A fitted model's guesses for possibly hypothetical materials (not simulated directly).

Within ML-r2SCAN with HSE06 band edges, a C monovacancy (V_C) in C1 Ge1 in F-43m, #216 (at the defect's most favorable μ limit) (remark: further charges may be stable) is found to have a midgap formation energy of 2.89 eV. Within ML-r2SCAN+rVV10, C1 Nb2 P2 in R-3m, #166 is found to have a free-carrier plasma frequency of 4.27 eV. Within ML-r2SCAN with hybrid band edges, a-Ga0.8Si0.2O1.6 on GaN (remark: a learned potential made the glass; this method failed a lab check) is found to have a conduction band step from GaN to Ga0.8Si0.2O1.6 of 1.03 eV. Within ML-DFT (r2SCAN), amorphous SiO2/HfO2 with a mixed-oxide dipole layer (75% Sr, 25% Ga) (remark: a learned potential made the glass; this method failed a lab check; the HfO2 is largely crystalline) is found to have a threshold-voltage change (ΔVTH) of -0.889 V. a Ti3Ga contact to Ge(100) was studied in ML-DFT (r2SCAN), where its areal energy density of the interface equals 0.18 J/m^2. Within ML-r2SCAN+rVV10, S10 Se6 Ta1 Ti4 Zr3 in P4mm, #99 is found to have a bulk modulus of 41.0 GPa. Within ML-r2SCAN+rVV10, the (0001) surface plane of Cl2 Co1 in P-3m1, #164 is found to have an IP of 6.97 eV. orthorhombic Ca3GeO(121) with a cubic Ca(111) overlayer was studied in ML-r2SCAN+rVV10 (remark: this method failed a lab check), where its interface separation energy equals 0.78 J/m^2. amorphous Hf57Cu43 oxide was studied in ML-DFT (r2SCAN) (remark: a learned potential made the glass), where its static relative permittivity εr equals 18.1. Within ML-DFT (r2SCAN), W on amorphous ZrO2 with 7 O/nm² between them (remark: a learned potential made the glass; this method failed a lab check) is found to have an effective work function of 4.23 eV. melt-quenched amorphous LaHfSiON (18.5 at.% La, 17.8 at.% Hf, 3.2 at.% Si, 42.4 at.% O and 18.2 at.% N) was studied in ML-DFT (r2SCAN) (remark: a learned potential made the glass), where its static relative permittivity εr equals 22.9. Al1 Se3 Y1 in P4_2/nmc, #137 (temperature: 300) was studied in ML-DFT (r2SCAN), where its κL (avg., isotopically pure, 300 K, r2SCAN-BTE) equals 1.88 W/(m K). Within ML-DFT (r2SCAN), Ba1 Mg1 O2 in R-3m, #166 is found to have a static dielectric constant ε0 of 27.9. Be3 O6 Te1 in P2_1/c, #14 was studied in ML-DFT (r2SCAN), where its me* equals 0.68 m_e. a Mo3Ca electrode on a-ZrO2, with 4.5 O/nm² at the interface was studied in ML-DFT (r2SCAN) (remark: a learned potential made the glass), where its work per unit area to separate the interface without relaxation equals 3.24 J/m^2. O incorporated on the N sublattice (O_N) in L-Mg2NF was studied in ML-hybrid DFT (HSE06) (remark: further charges may be stable), where its E(0/+) - E_VBM equals 3.61 eV. Within ML-DFT (r2SCAN), Cu3 Zn2 in Fdd2, #43 is found to have a free-carrier plasma frequency of 7.35 eV. amorphous Si54Al34B12 oxide was studied in ML-r2SCAN with HSE06's shift (remark: a learned potential made the glass; this method failed a lab check), where its estimated optical band gap (Tauc) equals 6.71 eV. the GaN/Ga0.9375In0.0625N interface, coherently strained to (0001)-oriented AlN was studied in ML-HSE06 + spin-orbit coupling (remark: this method failed a lab check), where its valence band step from In0.0625Ga0.9375N to GaN equals -0.13 eV. Within ML-hybrid DFT (HSE06), K3Tb6Cu3Te8Se4 in R3c (remark: 4f levels left out) is found to have an estimated band gap of 1.31 eV. Within ML-hybrid DFT (HSE06), Cd6 Mg9 Se16 Te2 Zn3 in C2, #5 is found to have an estimated band gap of 2.47 eV. Within ML-DFT (r2SCAN), the Gd_Sr–Sr_Gd double antisite in Gd1 N4 Sr2 in Pbam, #55 (charge: 0) is found to have an antisite pair formation energy (nearby sites) of 0.93 eV. Ag1 F11 Fe2 Na1 Y1 in I-4, #82 was studied in ML-DFT (r2SCAN), where its estimated band gap equals 1.37 eV. Cr incorporated on the Al sublattice (Cr_Al) in ordered Ga1.75Al0.25O3 in P-1, #2 was studied in ML-hybrid DFT (HSE06) (remark: further charges may be stable), where its E(0/+) - E_VBM equals 1.68 eV.